## Zr10Zn5Ni8Pt3Rh2 in P1, no. 1
ML-r2SCAN results
plasma frequency: 2.32 eV

## CoMn2Zn3 in Cmmm, no. 65
ML-r2SCAN results
plasma frequency: 4.54 eV

## Mg3Au4Ga2 in C2/m, no. 12
ML-r2SCAN results
plasma frequency: 6.36 eV

## Ca3Y2Po3Mo15W in C222
ML-r2SCAN results
plasma frequency: 3.26 eV

## Y3IrAl3SnGe in P-6
ML-r2SCAN results
plasma frequency: 2.79 eV

## Nb4Ga12Ir9Ru3Au4 in P4/mmm, no. 123
ML-r2SCAN results
plasma frequency: 3.59 eV

## Ti3Cu4Zn in P4/mmm, no. 123
ML-r2SCAN results
plasma frequency: 3.76 eV

## YIr3B2 in P6/mmm, no. 191
ML-r2SCAN results
plasma frequency: 4.45 eV

## Mg3AuGa3 in C2/m, no. 12
ML-r2SCAN results
plasma frequency: 5.44 eV

## Ba2SrIr3O12 in R3m
ML-r2SCAN results
plasma frequency: 1.09 eV

## W2O3I4 in C2/m, no. 12
ML-r2SCAN results
plasma frequency: 2.43 eV

## CoPd2 in Pmmn
ML-r2SCAN results
intraband plasma energy at the r2SCAN level: 5.56 eV

## Li5B6Rh16Au in C2, no. 5
ML-r2SCAN results
plasma frequency: 3.36 eV

## Ni4Pt4Cu6Sb5 in I-4, no. 82
ML-r2SCAN results
plasma frequency: 3.63 eV

## Y5Mg2In in Pbam, no. 55
ML-r2SCAN results
plasma frequency: 1.87 eV

## Ca8Y14InAg26 in P4mm, no. 99
ML-r2SCAN results
plasma frequency: 3.55 eV

## MnVIrGe in Pmn21
ML-r2SCAN results
plasma frequency: 2.54 eV

## HfRhPtIn in F-43m
ML-r2SCAN results
plasma frequency: 5.17 eV

## Hf2Fe3Ge4 in P21/c, no. 14
ML-r2SCAN results
plasma frequency: 1.96 eV

## HfZn5B5PdAu12 in P2/m, no. 10
ML-r2SCAN results
plasma frequency: 4.47 eV

## Ca16GaSbPd2Au2 in R3, no. 146
ML-r2SCAN results
plasma frequency: 1.67 eV

## MgZr3Al3C4 in R3m, no. 160
ML-r2SCAN, from the Fermi surface results
average unscreened plasma frequency: 3.18 eV

## LaCuPb in P63/mmc, no. 194
ML-r2SCAN results
plasma frequency: 1.68 eV

## Zr3Sc3Al8Ga8Ni6 in C2
ML-r2SCAN results
plasma frequency: 2.51 eV

## Na9Mg5TiAu3O6 in Cmmm, no. 65
ML-r2SCAN results
plasma frequency: 2.87 eV

## MnRuAs2 in Pmn21, no. 31
ML-r2SCAN results
plasma frequency: 2.82 eV

## Fe2PdAg in R-3m, no. 166
ML-r2SCAN results
plasma frequency: 6.39 eV

## MgTi3O6 in Ia-3, no. 206
ML-r2SCAN results
plasma frequency: 1.26 eV

## Sr5La5Fe2Sb6 in P-3, no. 147
ML-r2SCAN results
plasma frequency: 1.01 eV

## V6Ga3AgPt2 in Cm, no. 8
ML-r2SCAN results
plasma frequency: 2.22 eV

## Ta4Nb3Ni in P4/mmm, no. 123
ML-r2SCAN results
plasma frequency: 5.38 eV

## PdPtAuTe in F-43m, no. 216
ML-r2SCAN results
plasma frequency: 5.08 eV